Estimated by a model fitted to DFT

Compound  Theory  Remark  Work of separation [J/m²]
hexagonal Zr(10-11) on top of tetragonal SnO2(101)  ML-r²SCAN+rVV10  this method failed a lab check: work of separation  6.61
hexagonal BaAgP(10-10) on top of tetragonal MgF2(110)  ML-r²SCAN+rVV10  -  0.34
cubic RuAl(110) on top of monoclinic Ag2ZnSiS4(010)  ML-r²SCAN+rVV10  this method failed a lab check: work of separation  1.56
cubic Cu3NbS4(110) on top of orthorhombic NaMgF3(001)  ML-r²SCAN+rVV10  -  0.66
cubic Al(111) on top of cubic SrSe(100)  ML-r²SCAN+rVV10  this method failed a lab check: work of separation  0.56
P63/mmc Nb2GaC(0001) on R-3m PtCoO2(01-12)  ML-r²SCAN+rVV10  -  4.24
hexagonal Ti2GaN(10-11) on top of tetragonal FePt(101)  ML-r²SCAN+rVV10  -  3.3
Ca(001)/Ga-terminated Ti2GaC(0001) stack  ML-r²SCAN+rVV10  this method has passed no lab check, and failed one on pairs that react  1.94
tetragonal CsAgO(110) on top of hexagonal GaN(11-20)  ML-r²SCAN+rVV10  -  0.55
cubic LaPd3(100) on top of hexagonal CaAgAs(10-10)  ML-r²SCAN+rVV10  this method failed a lab check: work of separation  2.56
cubic Si(100) on top of orthorhombic SnS(100)  ML-r²SCAN+rVV10  -  0.84
cubic ScSb(100) on top of tetragonal Ba2CaWO6(110)  ML-r²SCAN+rVV10  this method failed a lab check: work of separation  1.4
cubic GeTe(100) on top of cubic PrN(100)  ML-r²SCAN+rVV10  -  0.74
Fm-3m TbTe(100) on P63/mmc MoSe2(0001)  ML-r²SCAN+rVV10  this method failed a lab check: work of separation  0.56
orthorhombic Nb2C(100) on top of tetragonal Zr3GeO8(001)  ML-r²SCAN+rVV10  this method failed a lab check: work of separation  2.87
I4/mcm Ir3Si(001) on P63/mmc RhTe(10-10)  ML-r²SCAN+rVV10  -  2.39
hexagonal Nb3Se4(11-20) on top of orthorhombic KCuO2(010)  ML-r²SCAN+rVV10  this method failed a lab check: work of separation  0.25
Pnma BaCl2(100) on Pm-3m CsPbF3(100)  ML-r²SCAN+rVV10  -  0.42
monoclinic TaON(100) on top of monoclinic InTaO4(010)  ML-r²SCAN+rVV10  -  1.68
hexagonal ZrNi3(0001) on top of hexagonal MgB2(10-11)  ML-r²SCAN+rVV10  -  3.52
hexagonal Dy(0001) on top of rhombohedral GaGeTe(0001)  ML-r²SCAN+rVV10  this method failed a lab check: work of separation  1.51
Co(0001)/Ti-terminated Ti3AlC2(0001) stack  ML-r²SCAN+rVV10  this method has passed no lab check, and failed one on pairs that react  4.84
trigonal Ti2O(10-10) on top of tetragonal ZrGeO4(001)  ML-r²SCAN+rVV10  this method failed a lab check: work of separation  3.21
P6222 NbGe2(10-10) on Pnma SrCO3(101)  ML-r²SCAN+rVV10  this method failed a lab check: work of separation  0.83
TiSi2(010) (Fddd) on top of cubic Ni(100)  ML-r²SCAN+rVV10  -  4.31
P6222 TaGe2(10-11) on C2/m MgV2O6(001)  ML-r²SCAN+rVV10  this method failed a lab check: work of separation  1.2
Pm-3m ScPt(110) on Fm-3m Fe3Al(110)  ML-r²SCAN+rVV10  -  3.22
cubic Cu(111) on top of cubic ScSe(100)  ML-r²SCAN+rVV10  -  1.53
trigonal MgBr2(0001) on top of rhombohedral ScCl3(0001)  ML-r²SCAN+rVV10  -  0.21
cubic V(111) on top of cubic Al(111)  ML-r²SCAN+rVV10  -  3.88
cubic FeCo(110) on top of trigonal MgI2(0001)  ML-r²SCAN+rVV10  this method failed a lab check: work of separation  0.4
In(101)/V-terminated V3Si(111) stack  ML-r²SCAN+rVV10  this method has passed no lab check, and failed one on pairs that react  2.89